Approximate values from a learned model for real and hypothetical materials (not simulated directly).

Calculations on Y2O2S (P63/mmc) with ML-r2SCAN meta-GGA yield an electronic polarizability αe of 11.2 Å³ per formula unit.

Calculations on Ru9Zr3Ca5Ba (I4mm) with ML-r2SCAN meta-GGA yield a largest site-resolved magnetic moment of 0.40 Bohr magnetons.

With ML-r2SCAN meta-GGA, we obtain for LiAsGe (F-43m) an ε_ionic of 3.20.

With ML-r2SCANh, we obtain for ZnNa2AsPO7 (P1) a net magnetic moment μ of 0.000 μB per atom.